Q: What does ML-rev-vdW-DF2 give for Tb2Ge6O2Se7 [No. 164] (remark: 4f levels left out)?
A: The predicted energy band gap is 0.27 eV.